Calculated results with some random noise added

At the approximate HSE06 level, a complex of substitutional La on the Hf sublattice and a Sr_Hf substitution in polar orthorhombic HfO2 in Pca21 (remark: the host may rearrange around La_Hf–Sr_Hf(0)) shows a thermodynamic charge transition level (0/-1) from the valence band of 1.3 eV.